formula; symmetry; system; method; remark; result
Sb; R-3m, no. 166; dilute Ga solute; ML-r2SCAN+rVV10; -; impurity solution energy relative to its pure element 0.2 eV
HfVAu4; P4/mmm, no. 123; -; ML-r2SCAN meta-GGA; -; orientation-averaged linear expansion coefficient α(300 K) 12 10⁻⁶/K
P6_3/mmc MoSe2 (0001) deposited on P6_3mc CdS (10-10); -; -; ML-r2SCAN+rVV10 with HSE06 band edges; -; barrier height for holes going from MoSe2 to CdS 1.0 eV
SrZnF4; I4_1/a, no. 88; Y atom occupying a Sr lattice site; ML-r2SCAN with HSE06 band edges; further charges may be stable; charge-state transition level (0/+1) referenced to the VBM 6.7 eV
CaNiZn6; P4/mmm; (102) surface; ML-r2SCAN meta-GGA; -; electron work function 3.8 eV
As2TeSe6; C2/m; -; ML-r2SCAN+rVV10; -; ΔHf 0.0 eV/atom
Ga0.4375In0.5625As/GaSb0.125As0.875 heterojunction grown on GaAs0.875Sb0.125(001); -; -; ML-HSE06 + SOC; this method failed a lab check; barrier height for electrons going from In0.5625Ga0.4375As to GaAs0.875Sb0.125 0.3 eV
amorphous Si56Mg32Al12 oxide; -; -; ML-r2SCAN meta-GGA; a learned potential made the glass; estimated bandgap energy with band tails included 4.3 eV